Ba2HgOs (Fm-3m, No. 225) was studied in ML-r²SCAN, where its formation energy per atom equals 0.02 eV atom⁻¹.